Ra2CoNbO6 (I4/mmm), temp. 300 K by ML-r2SCAN+U -> lattice contribution to thermal conductivity in the isotopically pure limit 5 W/mK
Mo(110) on YTaO4(010) (M′-fergusonite structure) by ML-r2SCAN+rVV10 (remark: this method failed a lab check) -> work of interfacial separation per unit area 1.4 J/m2
Al3VO6 (P21/m), neutral vacancy on the Al sublattice (v_Al), aluminum chemical potential at its upper limit by ML-r²SCAN -> energy of formation 5.1 eV
Ti2TlC (R-3m) by ML-GGA-PBEsol -> electron-phonon resistivity at 300 K 13 micro-ohm cm